Estimates for ideal, clean interfaces

a film of Bi(0001) on Fe(100) was studied in ML-estimated r2SCAN+rVV10, where its work of separation equals 1.7 J/m². a film of TaNi2(001) on Nb2C(011) was studied in ML-estimated r2SCAN+rVV10, where its work of separation equals 3.9 J/m².